Output of a DFT surrogate.

With ML-r2SCAN+D3, we obtain for amorphous Ge5Si21Te74 (at.%) (remark: a learned potential made the glass) an energy of formation of 0.0 eV per atom.

Calculations on amorphous (SiO2)0.635(Al2O3)0.144(SrO)0.168(Y2O3)0.054 with ML-r2SCAN meta-GGA (remark: a learned potential made the glass) yield an energy of formation of -3.1 eV per atom.

Calculations on amorphous (Al2O3)0.559(Ta2O5)0.243(SrO)0.126(SiO2)0.072 with ML-r2SCAN meta-GGA (remark: a learned potential made the glass) yield an energy of formation of -3.1 eV per atom.

With ML-r2SCAN+D3, we obtain for amorphous Sb12Te72S16 (at.%) (remark: a learned potential made the glass) an energy of formation of 0.1 eV per atom.

Calculations on amorphous (SiO2)0.701(Ta2O5)0.201(Sc2O3)0.097 with ML-r2SCAN meta-GGA (remark: a learned potential made the glass) yield an energy of formation of -3.0 eV per atom.

With ML-r2SCAN+D3, we obtain for amorphous Te47Se53 (at.%) (remark: a learned potential made the glass) an energy of formation of 0.1 eV per atom.

With ML-r2SCAN meta-GGA, we obtain for amorphous (SiO2)0.593(La2O3)0.163(TiO2)0.244 (remark: a learned potential made the glass) an energy of formation of -3.2 eV per atom.

Calculations on amorphous Ga14Ge27Si17S42 (at.%) with ML-r2SCAN+D3 (remark: a learned potential made the glass) yield an energy of formation of -0.3 eV per atom.

Calculations on amorphous Si35Ti33Ta32 oxynitride with 25% N with ML-r2SCAN meta-GGA (remark: a learned potential made the glass) yield an energy of formation of -2.4 eV per atom.

With ML-r2SCAN meta-GGA, we obtain for amorphous Si0.73Al0.27O1.702N0.109 (remark: a learned potential made the glass) an energy of formation of -2.8 eV per atom.

With ML-r2SCAN meta-GGA, we obtain for amorphous Al69Si24Ta7 oxide (remark: a learned potential made the glass) an energy of formation of -3.0 eV per atom.

With ML-r2SCAN meta-GGA, we obtain for amorphous Si0.77Sc0.23O1.394N0.327 (remark: a learned potential made the glass) an energy of formation of -2.7 eV per atom.